Surrogate-model predictions

* Ge (space group Fd-3m), vanadium migration by the interstitial mechanism, diamond-cubic, charge +3: ML-r2SCAN migration barrier 0.96 eV
* 4H-silicon carbide, C-vacancy-assisted migration of C-site In, doubly negative: ML-predicted r2SCAN migration barrier 4.85 eV